Estimates for ideal, clean interfaces

At the ML-predicted r2SCAN+rVV10 level, Si(111) covered by hexagonal ZnS(0001)A shows a W<sub>sep</sub> of 1.58 J m⁻².